crystal; symmetry; functional; result
LaBr2; P63/mmc; ML-r²SCAN+rVV10 and HSE06; high-frequency dielectric constant 5.83
triclinic Ba2SrGa6Se18; P1; ML-HSE06, on the structure from r²SCAN+rVV10; ε∞ (HSE06) 6.72
tetragonal Cs2MgTe2; P-4m2; ML-HSE; high-frequency dielectric constant 4.36
rhombohedral Ba2CoB6O12; R-3; ML-r²SCAN+U and HSE06; high-frequency dielectric constant 2.83